compound, symmetry, case, functional, remark, result
amorphous (SiO2)0.551(B2O3)0.239(Al2O3)0.13(Ta2O5)0.08, -, -, ML-r2SCAN+rVV10, a learned potential made the glass, Young's modulus (Y) 55 GPa
Ir(111)/ML Bi2Te3, -, -, ML-r2SCAN+rVV10, -, W_ad (unrelaxed) 1.6 J m-2
Cd2BeTe3, "Cmc2_1, No. 36", temperature: 300, ML-r2SCAN meta-GGA, -, "isotope-pure κ_ph at T = 300 K, averaged over directions (BTE, r2SCAN) 5 W m-1 K-1"
MgCoCrO4 (110), "P4_122, No. 91", -, ML-r2SCAN meta-GGA, -, surface energy γ 1.6 J m-2
amorphous (WO3)0.7(MgO)0.3, -, -, ML-r2SCAN meta-GGA, a learned potential made the glass, zero-frequency dielectric constant 10
K2Pu3O8(TeO3)2, "P422, No. 89", -, ML-HSE06 hybrid DFT, -, predicted bandgap energy 2.6 eV
GaAs0.375P0.5Sb0.125/GaSb0.6875P0.3125 heterojunction (substrate: GaAs(001)), -, -, ML-HSE06 + SOC, this method failed a lab check, conduction band discontinuity ΔE_c (positive if higher in GaP0.3125Sb0.6875) 0.0 eV
Fm-3m AcH2(110) on P42/mnm ZnSb2O6(101), -, -, ML-r2SCAN+rVV10 with HSE06 band edges, this method failed a lab check, electron Schottky barrier -0.5 eV
BaAg4Cd (21-30), "P-6m2, No. 187", -, ML-r2SCAN meta-GGA, -, surface energy γ 0.7 J m-2
Ba2Mn(BO3)2, "R-3m, No. 166", -, ML-r2SCAN+U, -, effective hole mass 2.5 mₑ
amorphous Nb73Ta14B13 (at.%), -, -, ML-r2SCAN meta-GGA, a learned potential made the glass; the modulus is about 15% above a fully relaxed glass's, Young's modulus (Y) 129 GPa
AgBiIn2Cl6, R3, -, ML-r2SCAN+rVV10, -, predicted bandgap energy 2.8 eV
amorphous Zr52B11W37, -, -, ML-r2SCAN meta-GGA, a learned potential made the glass; the modulus is about 15% above a fully relaxed glass's, Young's modulus (Y) 109 GPa
ZrS2O8, P-31c, "(10-13) surface, from the bulk band edges", ML-r2SCAN+rVV10, -, VBM depth below vacuum 9.3 eV
Ti4Zn3Ga, "Pmmm, No. 47", -, ML-r2SCAN meta-GGA, -, plasma frequency 4.1 eV
C16H22ORu, P-6m2, "Ru vacancy, in the growth that favours it most", ML-r2SCAN with HSE06 band edges, further charges may be stable, defect formation energy E^f for a mid-gap Fermi level 2.6 eV
Zn2NiV3O8, "C2, No. 5", "nickel–vanadium anti-site defect pair, charge: 0", ML-r2SCAN meta-GGA, -, formation energy of a pair of neighbouring anti-site defects 0.4 eV
In5P3Te3, Cm, (001) surface, ML-r2SCAN+rVV10, -, surface energy γ 0.6 J m-2
amorphous Si0.69Sc0.23Al0.08O1.411N0.289, -, -, ML-HSE06 hybrid DFT, a learned potential made the glass, predicted electronic gap counting tail states 4.6 eV
"La3In contact to Si(111), with Pt segregated at the interface", -, -, ML-r2SCAN meta-GGA, -, interfacial energy -1.3 J m-2
"Au(100) on a SnO2(110) substrate, fit 2", -, -, ML-r2SCAN+rVV10 with HSE06 band edges, this method failed a lab check, electron Schottky barrier -0.1 eV
Fe4Ni3 (001), "P-1, No. 2", -, ML-r2SCAN meta-GGA, -, surface energy γ 2.4 J m-2
TaS2ICl, "P-3, No. 147", -, ML-HSE06 hybrid DFT, -, predicted bandgap energy 2.0 eV
Ba4As2Se, "Cc, No. 9", -, ML-HSE06 hybrid DFT, -, high-frequency dielectric constant 7.4